Estimates from a network trained on simulations for possibly hypothetical materials (not simulated directly)

When NbSr on amorphous HfO2 is calculated with ML-DFT-r2SCAN (remark: a learned potential made the glass; this method failed a lab check), the EWF is 3.2 eV.
We ran ML-DFT-r2SCAN on crystalline Zr3TaC4 on an a-Al2O3 substrate, interfacial oxygen 2 nm⁻² (remark: a learned potential made the glass; this method failed a lab check) and found that its EWF is 4.2 eV.
We ran ML-DFT-r2SCAN on crystalline AuRe on an a-ZrO2 substrate (remark: a learned potential made the glass; this method failed a lab check) and found that its EWF is 4.5 eV.
We ran ML-DFT-r2SCAN on Pt3Cr on amorphous ZrO2 (remark: a learned potential made the glass; this method failed a lab check) and found that its EWF is 4.8 eV.
When Re3W on amorphous HfO2 is calculated with ML-DFT-r2SCAN (remark: a learned potential made the glass; this method failed a lab check), the EWF is 4.0 eV.
We ran ML-DFT-r2SCAN on Co3Hf on an a-SiO2 substrate (remark: a learned potential made the glass; this method failed a lab check) and found that its EWF is 4.0 eV.
We ran ML-DFT-r2SCAN on largely disordered Ta3Sr on amorphous HfSiO4 (remark: a learned potential made the glass; this method failed a lab check) and found that its EWF is 3.6 eV.
When Nb3Be on an a-SiO2 substrate is calculated with ML-DFT-r2SCAN (remark: a learned potential made the glass; this method failed a lab check), the EWF is 4.0 eV.
We ran ML-DFT-r2SCAN on InSi on amorphous ZrO2 (remark: a learned potential made the glass; this method failed a lab check) and found that its EWF is 4.0 eV.
When crystalline Ti3HfN4 on amorphous HfO2 is calculated with ML-DFT-r2SCAN (remark: a learned potential made the glass; this method failed a lab check), the EWF is 3.6 eV.
When largely disordered MgV on an a-ZrO2 substrate is calculated with ML-DFT-r2SCAN (remark: a learned potential made the glass; this method failed a lab check), the EWF is 3.5 eV.
When Sc3Be on an a-Al2O3 substrate, interfacial oxygen 7 nm⁻² is calculated with ML-DFT-r2SCAN (remark: a learned potential made the glass; this method failed a lab check), the EWF is 3.2 eV.